Calculated results with some random noise added

Within approximate hybrid DFT (HSE06), W on Hf's site next to Zr on Hf's site in monoclinic HfO2 [P21/c] (remark: some electrons of W_Hf–Zr_Hf(-3) may be the host's own) is found to have a transition level above valence band (-1/-3) of 5.4 eV.